Learned estimates of DFT results for real and hypothetical materials (not simulated directly)

Crystal  Method  Remark  n-SBH [eV]
monolayer GaTe on NiAl(110)  ML-r²SCAN+rVV10 with HSE06 band edges  this method failed a lab check  0.57
monolayer TiS3 on Os(10-10)  ML-r²SCAN+rVV10 with HSE06 band edges  this method failed a lab check  0.08
monolayer HfSe2 on TaN(110)  ML-r²SCAN+rVV10 with HSE06 band edges  this method failed a lab check  0.14
ML PtTe₂ on a PtTe electrode  ML-r²SCAN+rVV10 with HSE06 band edges  this method failed a lab check  0.79
ML GaTe on a TiSe₂ electrode  ML-r²SCAN+rVV10 with HSE06 band edges  this method failed a lab check  1.67
monolayer ZrSe3 on Pd(111)  ML-r²SCAN+rVV10 with HSE06 band edges  this method failed a lab check  0.36
ML WSe₂ on a Ti (11-20) electrode  ML-r²SCAN+rVV10 with HSE06 band edges  this method failed a lab check  0.69
ML α-In₂Se₃ (tetrahedral In down) on a MoSi₂ (110) electrode  ML-r²SCAN+rVV10 with HSE06 band edges  this method failed a lab check  0.15